non-crystalline 89Ta2O5–11Al2O3 (mol%) was studied in ML-DFT (r2SCAN) (remark: a learned potential made the glass), where its predicted E_gap (incl. tail states) equals 3.59 eV.
non-crystalline 51ZrO2–32MgO–17SiO2 (mol%) was studied in ML-DFT (r2SCAN) (remark: a learned potential made the glass), where its predicted E_gap (incl. tail states) equals 4.00 eV.
Within ML-hybrid DFT (HSE06), non-crystalline Ti0.42Ta0.41Sr0.17O1.309N0.484 (remark: a learned potential made the glass) is found to have a predicted E_gap (incl. tail states) of 3.29 eV.
non-crystalline Ge26S58Te16 was studied in ML-r²SCAN+D3 (remark: a learned potential made the glass), where its predicted band gap excluding tail states equals 1.84 eV.
Within ML-DFT (r2SCAN), amorphous Cu75Si25 oxynitride with 9% N (remark: a learned potential made the glass) is found to have a predicted E_gap (incl. tail states) of 2.35 eV.
amorphous Si62Al25Ti13 oxide was studied in ML-hybrid DFT (HSE06) (remark: a learned potential made the glass), where its predicted E_gap (incl. tail states) equals 4.54 eV.
Within ML-hybrid DFT (HSE06), amorphous Si52Al48 oxynitride with 32% N (remark: a learned potential made the glass) is found to have a predicted E_gap (incl. tail states) of 4.47 eV.
non-crystalline 70.1SiO2–29.9Ta2O5 (mol%) was studied in ML-DFT (r2SCAN) (remark: a learned potential made the glass), where its predicted E_gap (incl. tail states) equals 4.02 eV.